formula	method	remark	hole barrier from the first layer into the second [eV]
SrZr0.75Sn0.25O3/silver antimonate heterojunction grown on LaAlO3(001)	an ML model of a dielectric-dependent hybrid + spin-orbit coupling	this method failed a lab check	-1.03
silver tantalate/PbTi0.25Ge0.75O3 heterojunction grown on Ba0.5Pb0.5TiO3(001)	an ML model of a dielectric-dependent hybrid + spin-orbit coupling	this method failed a lab check	-0.37
Sr0.5Pb0.5SnO3/BiAl0.25Sc0.75O3 on KTaO3(001)	an ML model of a dielectric-dependent hybrid + spin-orbit coupling	this method failed a lab check	-0.29
Sr0.5Pb0.5HfO3/BaZr0.25Ti0.75O3 heterojunction grown on GdScO3(001)	an ML model of a dielectric-dependent hybrid + spin-orbit coupling	this method failed a lab check	0.87
SrHf0.5Ti0.5O3/lanthanum scandate heterojunction grown on La0.5Bi0.5In0.5Y0.5O3(001)	an ML model of a dielectric-dependent hybrid + spin-orbit coupling	this method failed a lab check	-0.03
β-Al1.5In0.25Ga0.25O3/β-AlGaO3 heterojunction grown on β-Al1.25Ga0.75O3(−201)	an ML model of a dielectric-dependent hybrid + spin-orbit coupling	this method failed a lab check	0.10
β-AlGaO3/β-AlIn0.5Ga0.5O3 heterojunction grown on β-AlIn0.25Ga0.75O3(−201)	an ML model of a dielectric-dependent hybrid + spin-orbit coupling	this method failed a lab check	-0.45
β-Al1.25In0.25Ga0.5O3/β-Al0.5In0.25Ga1.25O3 heterojunction grown on β-Al1.25Ga0.75O3(−201)	an ML model of a dielectric-dependent hybrid + spin-orbit coupling	this method failed a lab check	-0.27
Ca0.5Pb0.5HfO3/lead metastannate heterojunction grown on SrTiO3(001)	an ML model of a dielectric-dependent hybrid + spin-orbit coupling	this method failed a lab check	0.62
sodium niobate/calcium zirconate heterojunction grown on KTaO3(001)	an ML model of a dielectric-dependent hybrid + spin-orbit coupling	this method failed a lab check	0.54
lead titanate/yttrium indium oxide heterojunction grown on Ba0.5Pb0.5SnO3(001)	an ML model of a dielectric-dependent hybrid + spin-orbit coupling	this method failed a lab check	0.98
β-AlIn0.5Ga0.5O3/β-Al1.25In0.25Ga0.5O3 on β-Al1.5Ga0.5O3(−201)	an ML model of a dielectric-dependent hybrid + spin-orbit coupling	this method failed a lab check	0.39
β-AlIn0.25Ga0.75O3/β-Al0.75In0.5Ga0.75O3 heterojunction grown on β-Al0.25Ga1.75O3(−201)	an ML model of a dielectric-dependent hybrid + spin-orbit coupling	this method failed a lab check	-0.37
Ba0.5Sr0.5TiO3/KTa0.5Nb0.5O3 heterojunction grown on SrTiO3(001)	an ML model of a dielectric-dependent hybrid + spin-orbit coupling	this method failed a lab check	0.44
La0.5Y0.5Al0.25Sc0.75O3/lead titanate heterojunction grown on CaHfO3(001)	an ML model of a dielectric-dependent hybrid + spin-orbit coupling	this method failed a lab check	-1.18
lanthanum scandate/PbZr0.75Sn0.25O3 heterojunction grown on PbHf0.5Ti0.5O3(001)	an ML model of a dielectric-dependent hybrid + spin-orbit coupling	this method failed a lab check	-0.70
lead metastannate/LaAl0.5Sc0.5O3 heterojunction grown on KNbO3(001)	an ML model of a dielectric-dependent hybrid + spin-orbit coupling	this method failed a lab check	0.53
BaTiO3/Y0.5Bi0.5Al0.25Sc0.75O3 on NdScO3(001)	an ML model of a dielectric-dependent hybrid + spin-orbit coupling	this method failed a lab check	-0.67
barium titanate/lanthanum gallate heterojunction grown on GdScO3(001)	an ML model of a dielectric-dependent hybrid + spin-orbit coupling	this method failed a lab check	0.34
β-(Al0.125Ga0.875)2O3/β-Al1.25In0.25Ga0.5O3 heterojunction grown on β-In0.25Ga1.75O3(010)	an ML model of a dielectric-dependent hybrid + spin-orbit coupling	this method failed a lab check	0.19
β-AlGaO3/β-AlIn0.25Ga0.75O3 heterojunction grown on β-Ga2O3(010)	an ML model of a dielectric-dependent hybrid + spin-orbit coupling	this method failed a lab check	0.08
β-Al0.75In0.5Ga0.75O3/β-(Al0.125Ga0.875)2O3 heterojunction grown on β-Al0.75Ga1.25O3(−201)	an ML model of a dielectric-dependent hybrid + spin-orbit coupling	this method failed a lab check	0.38
β-AlIn0.5Ga0.5O3/β-(In0.125Ga0.875)2O3 heterojunction grown on β-Al0.5Ga1.5O3(010)	an ML model of a dielectric-dependent hybrid + spin-orbit coupling	this method failed a lab check	0.01
CaZr0.5Hf0.5O3/lead metastannate heterojunction grown on SrTiO3(001)	an ML model of a dielectric-dependent hybrid + spin-orbit coupling	this method failed a lab check	-0.88